Machine-learning estimates for materials that may not exist (not calculations):

formula, symmetry, system, method, remark, result
non-crystalline Bi0.47Al0.2Si0.18Ti0.15O1.67, -, -, ML-r²SCAN+rVV10, a learned potential made the glass, density 6.16 g/cm³
LiP, P3221, (11-20) face, ML-r²SCAN+rVV10, -, ionization potential 3.64 eV
"Sr0.5Pb0.5Sn0.75Ti0.25O3–La0.5Bi0.5In0.5Lu0.5O3 heterointerface, coherently strained to (001)-oriented La0.5Bi0.5In0.5Lu0.5O3", -, -, an ML model of a dielectric-dependent hybrid + spin-orbit coupling, this method failed a lab check, hole barrier from the first layer into the second -0.17 eV
BaMgPdIn, R3m, -, ML-r2SCAN, -, predicted band gap 0.00 eV
NdBi2O4Br, P4/mmm, -, ML-r2SCAN, -, static permittivity 28.4
monolayer ZrNCl in contact with VTe2, -, -, ML-r²SCAN+rVV10 with HSE06 band edges, this method failed a lab check, electron barrier 0.28 eV
NbMnFe, Pmma, (311) face, an ML model of the study of adsorption in HSE06+D4 (starting from r²SCAN's structures), -, adsorption energy of O by HSE06+D4 -2.47 eV
two-layer Bi4O3Se3 slab, -, -, ML-r²SCAN+rVV10, this method failed a lab check, work of separation 0.353 J/m²
Li2HgTi2S6, P-31m, -, ML-r2SCAN, -, bulk modulus 48.4 GPa
non-crystalline silicon tantalum aluminum oxynitride (Si0.64Ta0.31Al0.05O1.272N0.572), -, -, ML-r2SCAN, a learned potential made the glass, predicted gap with tail states 2.48 eV
SrV2O5, Pmmn, -, ML-r²SCAN+U, -, mean linear thermal expansion at 300 K 9.9 ppm/K
R-3m CdCN2(11-20) on P21/c LaVO4(001), -, -, ML-r²SCAN+rVV10, this method failed a lab check, work of separation 0.79 J/m²
MnPdTe2, R3m, "Mn and Pd on each other's sites, charge: 0", ML-r2SCAN, -, energy to exchange two nearby atoms 0.15 eV
SiF4, I4/mmm, F vacancy, ML-r²SCAN with HSE06 band edges, further charges may be stable, transition level above valence band (0/-1) 7.08 eV
Sc6Co3Re2RuSeO2, I4/mmm, -, ML-r²SCAN+U, -, shear modulus 84 GPa
Pd7InSe2, I4/mmm, (111) surface, ML-r2SCAN, -, work function 4.81 eV